ML estimates for known or invented materials

CaSnS2 (P-1), temperature: 300
functional: ML-r2SCAN+D4
mean lattice thermal conductivity with one isotope of each element at 300 K by the Boltzmann equation in r2SCAN: 1.82 W/(m K)

monolayer α-In2Se3 (octahedral In down) on Ga(010)
functional: ML-r2SCAN+rVV10
unrelaxed work of separation: 1.82 J/m²

PbPtS (P2_13), neutral vacancy on the sulfur sublattice (V_S), μ_S at the S-rich limit
functional: ML-r2SCAN
formation energy: 2.29 eV

cubic SrTl(110)/hexagonal Ti2GaC(0001) junction
functional: ML-r2SCAN+rVV10
remark: this method failed a lab check
work of separation: 2.43 J/m²

Cu4Zn5Al (C2/m)
functional: ML-r2SCAN
formation energy: -0.08 eV/atom

amorphous Y2O3-TeO2-ZrO2 (molar ratio 36.1:53.1:10.9)
functional: ML-r2SCAN
remark: a learned potential made the glass
static dielectric constant: 17.7

LaPO3 (Pnma), neutral vacancy on the lanthanum sublattice (V_La), μ_La at the La-rich limit
functional: ML-r2SCAN+U
formation energy: 10.02 eV

ZnBe3O4 (R3m)
functional: ML-r2SCAN+rVV10
mean lattice thermal conductivity with one isotope of each element at 300 K by the Boltzmann equation in r2SCAN: 51 W/(m K)

NiAl(110) contact to single-layer WSSe (Se side down)
functional: ML-r2SCAN+rVV10 with HSE06 band edges
remark: this method failed a lab check
electron barrier: 1.08 eV

Fe(110)/paratellurite-structured TeO2(100) interface
functional: ML-r2SCAN+rVV10 with HSE06 band edges
electron barrier: 2.04 eV

FeOs3B (Pm-3m), (110) slab
functional: ML-r2SCAN+rVV10
surface energy: 3.06 J/m2

BaZrSePt2 (Amm2)
functional: ML-r2SCAN
predicted band gap: 0.00 eV

amorphous B2O3-SiO2-P2O5-Al2O3 (molar ratio 36.9:36.1:15.6:11.5)
functional: ML-r2SCAN with HSE06's shift
remark: a learned potential made the glass; this method failed a lab check
predicted Tauc gap: 7.69 eV

monolayer BiOBr on Ta2Se
functional: ML-r2SCAN+rVV10 with HSE06 band edges
remark: this method failed a lab check
electron barrier: -0.41 eV

tetragonal InBi(001)/trigonal La2O3(0001) junction
functional: ML-r2SCAN+rVV10
remark: this method failed a lab check
work of separation: 0.35 J/m²

Pt(111)/molybdenum disilicide-structured MoSi2(110) interface
functional: ML-r2SCAN+rVV10
remark: this method failed a lab check
work of separation: 4.66 J/m²

ordered K0.5Rb0.5AlO2 (P1)
functional: ML-r2SCAN+U
hole mass: 5.7 m_e

ordered Rb0.5K0.5TlTe (P-3m1)
functional: ML-r2SCAN and r2SCAN+rVV10
electronic permittivity: 7.26

Li2Pd4As (P4/mmm), (110) slab
functional: ML-r2SCAN
work function: 4.00 eV

P63/mmc NiSb(0001) on R-3 CaSnO3(10-14)
functional: ML-r2SCAN+rVV10 with HSE06 band edges
remark: this method failed a lab check
electron barrier: 0.94 eV

CaBeB2O5 (C2), aluminum substitutional on beryllium (Al_Be)
functional: an ML model of the study of a defect (r2SCAN, against HSE06's band edges)
remark: further charges may be stable
defect's formation energy in mid-gap, under the growth that favours it: 0.31 eV

amorphous Sn46K28Ag16W10 oxide
functional: ML-r2SCAN+rVV10
remark: a learned potential made the glass
Young's modulus: 61 GPa

ZrTaIn2 (Pbam)
functional: ML-r2SCAN
plasma frequency: 3.99 eV

O3Sb (Cmcm), (110) slab
functional: ML-LDA
surface energy: 0.47 J/m2